Machine-learned estimates follow: all values approximate what the named method would give, and none is a calculation or measurement. Some random noise has been added.

Our estimated HSE06 estimate of the pair binding energy (neutral charge states, negative if unbound) for Ge (Fd-3m) with substitutional P on the Ge site sitting right next to the Cl_Ge substitutional defect is about 1.0 eV.
Evaluating the pair binding energy (energy of the isolated neutral defects minus that of the neutral pair) for the Pd_Ge substitutional defect immediately neighbouring an extra F atom between lattice sites in germanium with estimated HSE06 gives about 0.9 eV.
Method: estimated HSE06; property: stepwise interstitial binding energy; structure: the complex formed when a single Cu interstitial joins the Bi2V complex in silicon (remark: all defects neutral); value: 2.76 eV.
We report the estimated HSE06 defect-defect binding energy for a pair of adjacent defects in SiGe, ordered as zinc blende (the real alloy is random) comprising Au substituting for Si and Sr substituting for Ge (remark: all defects neutral) as 1.8 eV.
With exchange and correlation described by estimated HSE06, the neutral complex binding energy for a complex of an extra W atom between lattice sites and the Zr_Ge substitutional defect at nearest-neighbour separation in SiGe is about 1.0 eV.
Evaluating the defect-defect binding energy for Ni on the Ge sublattice next to B substituting for Si in SiGe, ordered as zinc blende (the real alloy is random) (remark: all defects neutral) with estimated HSE06 gives -0.13 eV.
For a system consisting of a complex of one vacancy and two Sb on adjoining lattice sites in Si (Fd-3m) after capturing the Au interstitial, the estimated HSE06 attachment energy (one extra neutral interstitial joining a neutral cluster, positive if bound) is 4.4 eV.
At the estimated HSE06 level, the trapping energy (energy released when the neutral cluster binds one more neutral interstitial) for Ge (Fd-3m) containing interstitial H attached to the dopant-decorated vacancy Ga2V is about 2.25 eV.
Applied to interstitial N with substitutional Pt as its nearest neighbour in Si, estimated HSE06 gives the complex binding energy (sum of the two neutral formation energies minus that of the neutral pair) as 0.9 eV.
Going by estimated HSE06, the binding energy (separated minus paired, all defects neutral) for the Al interstitial and Pd substituting for Si in adjacent positions in the SiGe, ordered as zinc blende (the real alloy is random) lattice should be 2.5 eV.
Applied to the Fe interstitial paired with an interstitial Ti atom at nearest-neighbour distance in Ge (Fd-3m), estimated HSE06 gives the neutral-state binding energy as about 1.99 eV.
Estimated HSE06 total binding energy for a vacancy with three As and one Be on neighbouring lattice sites in germanium (remark: all defects neutral): 5.5 eV.
The short answer is that the estimated HSE06 interstitial trapping energy (energy before capture minus energy after, neutral charge states throughout) for a single Cu interstitial attached to a vacant site bordered by four Bi in substitutional positions in silicon is 1.0 eV.
Next is an extra N atom between lattice sites and Li at an interstitial site side by side in silicon, where estimated HSE06 puts the neutral complex binding energy at 1.2 eV.
The predicted total complex binding energy (summed formation energies of the neutral constituents minus that of the neutral cluster) for a vacancy whose nearest neighbours include one Te and two Mg in Si, using estimated HSE06, is 6.9 eV.
